Machine-learning estimates for materials that may not exist

Calculations on Ag$_{2}$ZnMnTe$_{4}$ [No. 187] with ML-r2SCAN+rVV10 (remark: without LO-TO splitting) yield an ω$_{max}$(Γ) of 198 cm⁻¹.

Calculations on a-(BaO)$_{0.52}$(ZnO)$_{0.48}$ with ML-r2SCAN+rVV10 (remark: a learned potential made the glass) yield a ΔE$_{f}$ of -2.27 eV atom⁻¹.

With ML-r2SCAN+rVV10, we obtain for cubic Ho$_{2}$O$_{3}$(110) on top of tetragonal AlInAs$_{2}$(100) [zincblende (110)] (remark: this method failed a lab check) a W$_{sep}$ of 1.10 J m-2.

Calculations on YbP$_{2}$N$_{4}$(13$\bar{3}$) [No. 9] with an ML model of the study of adsorption in HSE06 (starting from r2SCAN's structures) yield a HSE06 adsorption energy of OH of -1.23 eV.

Calculations on monoclinic SnNb$_{2}$O$_{6}$(100) on top of monoclinic GdTaO$_{4}$(001) with ML-r2SCAN+rVV10 (remark: this method failed a lab check) yield a W$_{sep}$ of 0.57 J m-2.

Calculations on orthorhombic Ca$_{3}$Ti$_{2}$O$_{7}$(100) on top of tetragonal ZnCN$_{2}$(110) with ML-r2SCAN+rVV10 with HSE06 band edges yield an E$_{v}$(Ca$_{3}$Ti$_{2}$O$_{7}$) - E$_{v}$(ZnCN$_{2}$) of 0.06 eV.

With ML-r2SCAN meta-GGA, we obtain for amorphous Ti$_{42}$Zr$_{24}$B$_{34}$ alloy (at.%) (remark: a learned potential made the glass) a dens. of 5.18 g/cm³.

With ML-r2SCAN+D3, we obtain for a-As$_{11}$Sb$_{17}$Te$_{58}$Se$_{14}$ (at.%) (remark: a learned potential made the glass) a formation energy E$_{f}$ of 0.03 eV atom⁻¹.